Estimated by a model fitted to DFT

Crystal  Theory  Remark  W_sep [J/m2]
P-6m2 ZrTe(10-10) on P4/nmm LaCuOS(101)  ML-r2SCAN+rVV10  this method failed a lab check: work of separation  0.54
film of hexagonal YSi2(10-10) on full-Heusler Co2FeAl(100)  ML-r2SCAN+rVV10  -  5.2
film of cubic V3Ge(100) on orthorhombic Cs2S3(110)  ML-r2SCAN+rVV10  this method failed a lab check: work of separation  1.05
film of hexagonal Sc5Ge3(10-10) on FeB-type TiB(001)  ML-r2SCAN+rVV10  -  3.17
Pb(111)/YAlO3(001) interface  ML-r2SCAN+rVV10  this method failed a lab check: a work of adhesion's change between two substrates  0.53
film of B2 TmTl(111) on L12 TmIn3(110)  ML-r2SCAN+rVV10  -  2
P63/mmc Ti2GaN(0001) on Fm-3m ThGe(100)  ML-r2SCAN+rVV10  -  3.1
film of CsCl-type HoMg(100) on tetragonal Sn(100)  ML-r2SCAN+rVV10  -  2.39
film of orthorhombic Cu2SnTe3(101) on hexagonal Mo2GaC(0001)  ML-r2SCAN+rVV10  -  2.8
film of tetragonal Sn(110) on hexagonal WC(10-11)  ML-r2SCAN+rVV10  -  2.72
Fm-3m ScSb(100) on Fm-3m Cs2ZrCl6(110)  ML-r2SCAN+rVV10  this method failed a lab check: work of separation  0.24
film of tetragonal TiSb2(110) on AlB2-type ThNi2(10-10)  ML-r2SCAN+rVV10  -  3.29
film of cubic Pd3Sn(110) on cubic YMg(110)  ML-r2SCAN+rVV10  -  3.84
film of cubic TiC(100) on L12-ordered CuAu3(110)  ML-r2SCAN+rVV10  -  2.14
film of tetragonal Zr3Ge(100) on tetragonal InBi(001)  ML-r2SCAN+rVV10  -  2.12
Co(0001)/CaWO4(112) interface  ML-r2SCAN+rVV10  this method failed a lab check: a work of adhesion's change between two substrates  0.83